formula & symmetry & system & functional & remark & result \\
\hline
YPd$_3$S$_4$ & Pm$\bar{3}$n & neutral V$_{\mathrm{S}}$, S-rich limit & ML-r2SCAN meta-GGA & - & defect formation energy 2.3 eV \\
Li4Mg2GeSe2 & I-4m2 & - & ML-r2SCAN+rVV10 & - & predicted band gap 1.0 eV \\
TeMoAs$_2$P$_2$O$_{16}$ & P2$_1$/c & - & ML-r2SCAN+rVV10 & - & formation energy per atom -1.7 eV per atom \\
Al$_5$Bi$_2$Te$_8$ & P$\bar{3}$m1 & (0001)-oriented surface & ML-r2SCAN+rVV10 & - & surface energy σ 0.1 J m-2 \\
Er2PtSi3 & P63/mmc & (10-11) surface & ML-r2SCAN+rVV10 & - & WF 3.8 eV \\
PtMo$_2$Se$_6$ & P3m1 & - & ML-r2SCAN and r2SCAN+rVV10 & - & ε$_s$ 14 \\
SrNb$_2$O$_6$ & Pbam & - & ML-r2SCAN meta-GGA & - & ε$_s$ 59 \\
W (111) [Im$\bar{3}$m]/Pd$_3$B (010) [Pnma] junction, fit 3 & - & - & ML-r2SCAN+rVV10 & this method failed a lab check & separation work 4.6 J m-2 \\
In5GaBi & P4/mmm & - & ML-r2SCAN meta-GGA & - & compression modulus 41 GPa \\
amorphous 73.4ZrO$_2$·26.6Sc$_2$O$_3$ & - & - & ML-r2SCAN meta-GGA & a learned potential made the glass & static dielectric constant 23 \\
Mo$_2$TeS$_3$ & P3m1 & (0001)-oriented surface & ML-r2SCAN+rVV10 & - & surface energy σ 0.2 J m-2 \\
ZrMgPtZn & P$\bar{6}$2m & - & ML-r2SCAN meta-GGA & - & Drude plasma frequency 3.5 eV \\
LaPdNi & P$\bar{6}$2m & - & ML-PBEsol + SOC & - & electrical resistivity at 300 K 49 μΩ-cm \\
La$_{12}$Ni$_6$Al & I4/mmm & - & ML-r2SCAN meta-GGA & - & formation energy per atom -0.2 eV per atom \\
YZr$_3$Ru$_4$ & R$\bar{3}$m & - & ML-r2SCAN meta-GGA & - & shear elastic modulus 82 GPa \\
Sc$_3$InN (100) [Pm$\bar{3}$m]/Cu$_2$CdSiSe$_4$ (110) [Pmn2$_1$] stack & - & - & ML-r2SCAN+rVV10 with HSE06 band edges & this method failed a lab check & electron injection barrier 0.3 eV \\
Cs$_3$Bi$_2$Br$_9$ & P$\bar{3}$m1 & Re$_{\mathrm{Bi}}$, at the allowed chemical potentials that minimize its formation energy & ML-r2SCAN+rVV10 with HSE06 band edges & further charges may be stable & E$_{form}$ (E$_F$ at midgap) 1.0 eV \\
I-43d Sc4C3(100) on R-3m YOF(0001) & - & - & ML-r2SCAN+rVV10 with HSE06 band edges & - & valence-band edge of Sc$_4$C$_3$ above that of YOF 5.2 eV \\
NaSb$_{0.75}$Ta$_{0.25}$O$_3$/LaAlO$_3$ heterojunction, coherently strained to (001)-oriented LaScO$_3$ & - & - & an ML model of a dielectric-dependent hybrid + SOC & this method failed a lab check & valence-band edge of NaTa$_{0.25}$Sb$_{0.75}$O$_3$ above that of LaAlO$_3$ -0.5 eV \\
SrY$_2$O$_4$ (001) [Pnma]/K$_2$Pt (110) [Fm$\bar{3}$m] junction, fit 2 & - & - & ML-r2SCAN+rVV10 & this method failed a lab check & separation work 0.8 J m-2 \\
CaTiVO$_5$ & C2/c & - & ML-r2SCAN+U & without LO-TO splitting & highest Γ-point phonon frequency 856 cm⁻¹ \\
RbLaZrO$_4$ & P$\bar{4}$2$_1$m & - & ML-HSE06 hybrid DFT & - & predicted band gap 5.0 eV \\
a-Al$_{32}$Ag$_4$Ge$_{28}$Se$_{36}$ & - & - & ML-r2SCAN+rVV10 & a learned potential made the glass & formation energy per atom -0.5 eV per atom \\
Mg$_7$AlIn$_3$Ag$_4$Te$_{15}$ & Cm & - & ML-r2SCAN+rVV10 & - & compression modulus 40 GPa \\